# Neural-network predictions for materials that may not exist

At the ML-r²SCAN+rVV10 level, Ca3Y2SrTe6 [#12] shows a plasma frequency of 3.31 eV.
At the ML-r²SCAN+rVV10 level, CaRhBi2 [#35] shows a plasma frequency of 3.51 eV.
According to ML-r²SCAN, from the Fermi surface, Tb3Pd4Zn4 [#75] has a mean plasma frequency of 3.49 eV.
According to ML-r2SCAN, Ca2Mg5Cu6Sn5Pd6 [#10] has a plasma frequency of 4.69 eV.
At the ML-r²SCAN+rVV10 level, Tl4ScTe2Se [#10] shows a plasma frequency of 2.53 eV.
According to ML-r2SCAN, Y3Pd3Cr [#44] has a plasma frequency of 2.45 eV.
According to ML-r2SCAN, RuSiO4 [#4] has a plasma frequency of 0.67 eV.
At the ML-r2SCAN level, Cu3Au4Ga [#51] shows a plasma frequency of 6.89 eV.
According to ML-r2SCAN, Pr3Zn11 [Immm] has a plasma frequency of 3.49 eV.
According to ML-r²SCAN, from the Fermi surface, Sc2Mn3Ge [Ama2] has a mean plasma frequency of 1.56 eV.
According to ML-r2SCAN, La2AgZn6 [Fm-3m] has a plasma frequency of 4.07 eV.
At the ML-r2SCAN level, YbRhGe [#62] shows a plasma frequency of 2.51 eV.
According to ML-r2SCAN, MgNi7 [Fm-3m] has a plasma frequency of 5.66 eV.
According to ML-r²SCAN+rVV10, Co2AuV4Se12 [#143] has a plasma frequency of 1.04 eV.
At the ML-r2SCAN level, Zn15GeBr4 [#123] shows a plasma frequency of 4.93 eV.
According to ML-r2SCAN, Os8As [I4/mmm] has a plasma frequency of 5.01 eV.
At the ML-r2SCAN level, Y2ZrGa [#38] shows a plasma frequency of 2.26 eV.
At the ML-r2SCAN level, WNi4Pt [F-43m] shows a plasma frequency of 3.16 eV.
At the ML-r2SCAN level, CrNb2AsTe3 [#11] shows a plasma frequency of 1.68 eV.
At the ML-r2SCAN level, La3PtAg [P-1] shows a plasma frequency of 2.18 eV.
According to ML-r2SCAN, Sr2Cu3AgPtAu9 [#123] has a plasma frequency of 4.92 eV.
At the ML-r2SCAN level, YPt4ZnAs2 [#166] shows a plasma frequency of 4.05 eV.
According to ML-r2SCAN, MgHfCr4Zn2 [#123] has a plasma frequency of 2.62 eV.
At the ML-r2SCAN level, Nb2NiSi2 [#71] shows a plasma frequency of 2.43 eV.
At the ML-r2SCAN level, Ho2Sc2AlZn [#25] shows a plasma frequency of 2.50 eV.
According to ML-r2SCAN, La2Au3Zn2 [Cmcm] has a plasma frequency of 3.36 eV.
At the ML-r2SCAN level, LiPd2Ga [#139] shows a plasma frequency of 6.98 eV.
At the ML-r2SCAN level, ScIrIn5 [#123] shows a plasma frequency of 4.76 eV.
At the ML-r2SCAN level, NaSi2Sn9 [#141] shows a plasma frequency of 3.28 eV.
At the ML-r2SCAN level, HfRhSi [#189] shows a plasma frequency of 3.05 eV.
At the ML-r2SCAN level, NiPd2B [#51] shows a plasma frequency of 4.45 eV.
At the ML-r2SCAN level, GaIn [C2/m] shows a plasma frequency of 9.04 eV.